Machine-learning estimates, not calculations

[estimated r2SCAN+rVV10] Fm-3m ThGe(100) on Im-3m Li(100): work per unit area to separate the interface into two free surfaces = 1.24 J m⁻²
[estimated r2SCAN+rVV10] cubic RuAl(110)/orthorhombic SrHfO3(001) (remark: this method failed a lab check: work of separation): work per unit area to separate the interface into two free surfaces = 1.65 J m⁻²